Estimates, from a fitted model

For each compound: ML-estimated band gap [electron volts]; ML-estimated compression modulus [GPa]; ML-estimated tensile modulus [GPa]; ML-estimated high-frequency dielectric constant; ML-estimated mean atomic volume [Å³]
La3.68Y0.32Ti3O12: 3.94 160 207 5.2 12.35
Al7S9.75O0.25: 3.96 90 119 5.8 17.73
AgSc(CrO4)2: 1.81 90 78 5.6 12.79
Sr2Li2HfS5: 2.78 51 79 5.2 21.3
AgGa0.1In0.9Te2: 1.02 36 39.2 8.8 32.5
Ba4LaAgO6: 3.35 77 92 4.28 19.69
Li9Eu3Si12O32F2: 3.88 90 120 2.51 11.78
CoN2C2O2: 3.86 37 52 3.15 13.04
Tl0.97Rb0.03Cl3: 3.27 13 16.0 3.55 29.0
calcium arsenide: 1.56 45 61 7.3 28.2
Rb9LiBeSb4: 1.10 15 16.6 5.4 40.6
hexagonal Y0.2Al0.8N [P63mc, hexagonal]: 4.53 170 226 4.71 11.48
YO66: 3.01 6.6 13.2 2.71 14.51
Ba2GdBiSe5: 1.60 43 56 7.6 30.6
Mn0.926Al0.0594Ga0.0066Te1.008: 1.67 38 48.4 9.9 26.2
Sr(InSe2)2: 2.38 33 44.9 6.0 28.9